Machine-learning estimates, not calculations

crystal  theory  remark  work of separation [J/m²]
Im-3m Fe(100) with a Pm-3m YPt3(100) overlayer  surrogate r2SCAN+rVV10  -  4.91
R-3m CaCN2(11-20) with a P2_12_12_1 ZnO2H2(010) overlayer  surrogate r2SCAN+rVV10  -  1.06
Fm-3m CaS(100) on P-4m2 Ga2AsP(001) [zincblende (100)]  surrogate r2SCAN+rVV10  -  0.84
Pnma Ca2Ge(100) with a C2/m TaSb2(10-1) overlayer  surrogate r2SCAN+rVV10  this method failed a lab check: work of separation  1.3
P3_121 BeF2(10-10) with a Fm-3m PtIn2(111) overlayer  surrogate r2SCAN+rVV10  this method failed a lab check: work of separation  0.44
P-3m1 CaZn2As2(0001) on Fm-3m BaTe(100)  surrogate r2SCAN+rVV10  -  0.63
P63/mmc K3As(0001) on C2/m MnPS3(001)  surrogate r2SCAN+rVV10  -  0.5
Fm-3m ThN(100) with a Pnma HfSi(210) overlayer  surrogate r2SCAN+rVV10  -  2.09